{"compound": "Rb2LiMnH6", "space_group": "P-3m1", "method": "ML-r2SCAN meta-GGA", "electron effective mass m* [m0]": 2.50}
{"compound": "CaPbGeO5", "space_group": "C2/c", "method": "ML-HSE06 hybrid DFT", "high-frequency dielectric constant": 3.76}
{"compound": "Fe (110)/Sr-terminated orthorhombic perovskite-structured SrZrO3 (101) interface", "method": "ML-r2SCAN+rVV10", "remark": "this method failed a lab check", "work of separation [J/m²]": 1.33}
{"compound": "Sr5Ca5Mg2", "space_group": "C2/m", "method": "ML-r2SCAN meta-GGA", "bulk modulus B_0 [GPa]": 16.3}
{"compound": "junction between Al0.75Ga0.25As0.375Sb0.625 and InxGa1−xP (x = 0.9375), coherently strained to (001)-oriented In0.8125Al0.1875As", "method": "ML-HSE06 + spin-orbit coupling", "remark": "this method failed a lab check", "valence-band edge of the first layer above that of the second layer [eV]": 0.46}
{"compound": "ScZn12 on Si(001), with segregated Se", "method": "ML-r2SCAN meta-GGA", "areal energy density of the interface [J/m²]": 0.73}
{"compound": "rhombohedral LiCoO2 (0001)/tetragonal SnO (001)", "method": "ML-r2SCAN+rVV10 with HSE06 band edges", "valence-band edge of the film above that of the substrate [eV]": -1.38}
{"compound": "KMgSe2", "space_group": "I-42d", "system": "(110)-oriented surface", "method": "ML-r2SCAN meta-GGA", "surface formation energy [J/m²]": 0.26}
{"compound": "PbFCl-type CaHBr (001) grown on orthorhombic SrSnO3 (001)", "method": "ML-r2SCAN+rVV10", "remark": "this method failed a lab check", "work of separation [J/m²]": 0.41}
{"compound": "HoIn2O6Tb", "space_group": "Pmc21", "system": "(210)-oriented surface, from the bulk band edges", "method": "ML-r2SCAN meta-GGA", "remark": "4f levels left out", "VBM depth below vacuum [eV]": 6.49}
{"compound": "orthorhombic TiSi (001) grown on orthorhombic V3B4 (112)", "method": "ML-r2SCAN+rVV10", "remark": "this method failed a lab check", "work of separation [J/m²]": 3.45}
{"compound": "junction between PbTiO3 and KTaxNb1−xO3 (x = 0.75), coherently strained to (001)-oriented La0.5Bi0.5ScO3", "method": "an ML model of a dielectric-dependent hybrid + spin-orbit coupling", "remark": "this method failed a lab check", "conduction-band edge of the second layer above that of the first layer [eV]": 0.00}